{"compound": "Ba5ClBi6", "space_group": "C2/m", "method": "ML-r2SCAN+rVV10", "R at λ = 650 nm [%]": 42.8}